Estimated by a model fitted to DFT

According to ML-predicted HSE06, a complex of substitutional hydrogen on the germanium sublattice and indium replacing a germanium atom in germanium (remark: shallow levels aren't counted) has a location of ε(-2/-3) above the valence band edge of 0.19 eV.
At the surrogate HSE06 level, C on N's site next to Mn on Al's site in wurtzite AlN (space group P63mc) shows a binding energy at E_F = mid-gap of 0.2 eV.
At the ML-HSE06 level, an extra, interstitial N atom beside a Ca atom occupying a Ga site in wurtzite GaN (space group P63mc) (remark: shallow levels aren't counted) shows an energy of the +2/+1 transition above the valence band top of 0.87 eV.
At the estimated HSE06 level, the Ag_Hf-K_i complex in HfZrO4 (space group Pc) (an ordered alloy) shows a binding energy (positive if they attract) (Fermi level at the conduction band's bottom) of 0.74 eV.
At the ML-HSE06 level, the Be_i defect and the O interstitial on neighbouring sites in monoclinic HfO2 shows a binding energy (positive if they attract) (between neutral defects) of 5.38 eV.
According to estimated HSE06, a complex of Te replacing a F atom and interstitial H in fluorite CaF2 has a binding energy (positive if they attract) (between neutral defects) of 4.29 eV.
According to estimated HSE06, the 1NN complex of the Y vacancy with the Mg_Y substitutional defect in bixbyite Y2O3 (remark: shallow levels aren't counted) has a ε(0/-1) referenced to the valence band edge of 1.61 eV.
At the ML-estimated r2SCAN level, mobile interstitial Cr [+1] in ZrO2 (space group P21/c) (monoclinic) shows a migration enthalpy of 2.61 eV.
At the ML-estimated HSE06 level, diffusing Ru interstitials, q = 0 in SiC (3C) shows a diffusion barrier of 2.22 eV.
At the ML-predicted HSE06 level, a complex of Ga in place of one Si atom and Sc on the Si site in quartz (SiO2) (space group P3221) shows a binding energy for all-neutral constituents of 0.8 eV.
At the estimated r2SCAN level, Mn_In bound to a nearest-neighbour In vacancy, q = -2 in In2O3 (space group Ia-3) (bixbyite) shows a long-range migration barrier of 2.21 eV.
At the ML-predicted r2SCAN level, the +1 state of Sn interstitial in GaP (space group F-43m) (zinc-blende) shows a hopping barrier for long-range diffusion of 1.06 eV.
At the surrogate HSE06 level, a complex of Cl on the O site and In in place of one Be atom in wurtzite BeO (remark: shallow levels aren't counted) shows a location of ε(-1/-2) above the valence band edge of 8.76 eV.
According to ML-HSE06, the first-neighbour pair formed by Zn substituting for Ti and the O vacancy in tetragonal SrTiO3 (remark: shallow levels aren't counted) has a thermodynamic charge transition level (+2/0) from the valence band of 0.75 eV.
According to surrogate r2SCAN, Sb hopping via vacancies in GeO2 (space group P42/mnm) (rutile, on Ge's site, paired with a vacancy of Ge, charge -3) has a kinetic barrier to long-range diffusion of 3.16 eV.
According to ML-predicted HSE06, the first-neighbour pair formed by the Al-on-Ge substitution and a single F interstitial in SiGe, ordered as zinc blende (the real alloy is random) has a binding energy (attraction positive) for Al_Ge(-1) + F_i(-1) → Al_Ge–F_i(-2) of -0.04 eV.
At the ML-HSE06 level, the nearest-neighbour configuration of one Al atom in place of a host Sn atom and interstitial Be in rutile SnO2 shows a complex binding energy with E_F at the valence band's top of 0.43 eV.
At the surrogate r2SCAN level, Ru migration by the interstitial mechanism in ZnTe (space group F-43m) (zinc-blende, charge +3) shows a rate-limiting migration barrier of 1.1 eV.
At the ML-predicted HSE06 level, the Fe_Al-Y_Al pair in α-Al2O3 (space group R-3c) shows a binding energy (positive if they attract) (between neutral defects) of 0.17 eV.
According to ML-estimated r2SCAN, vacancy-mediated C_As (V_As partner) with charge 0 in AlAs (space group F-43m) (zinc-blende) has an energy barrier for diffusion (excluding formation) of 2.56 eV.
At the ML-HSE06 level, substitutional As on the N site in the first coordination shell of one Sc atom in place of a host B atom in bulk hexagonal BN (remark: shallow levels aren't counted) shows a distance of the +3/+2 level below the conduction band of 5.23 eV.
At the estimated r2SCAN level, Ga_i in charge state +3 in rhombohedral LaAlO3 shows a migration energy of 0.99 eV.
According to ML-HSE06, the Ag-on-Si substitution as a nearest neighbour of the Au_Si substitutional defect in silicon (remark: shallow levels aren't counted) has a thermodynamic 0/-1 level above the valence band of 0.69 eV.
At the ML-predicted r2SCAN level, the W_N–V_N complex in TiN (space group Fm-3m) (rock-salt) shows a diffusion barrier of 3.78 eV.